ML estimates for materials that may not exist:

According to ML-r2SCAN+rVV10, from the Fermi surface, rhombohedral Pu2SeI2 in R-3m, #166 has a mean plasma frequency of 0.75 eV.
At the ML-r2SCAN level, YbNi4Cd in F-43m shows a plasma frequency of 3.17 eV.
According to ML-r2SCAN, hexagonal Ga2PtCu3Zr3 in P-62m, #189 has a plasma frequency of 2.79 eV.
According to ML-r2SCAN+rVV10, rhombohedral CoMnY2 in R3m, #160 has a plasma frequency of 1.99 eV.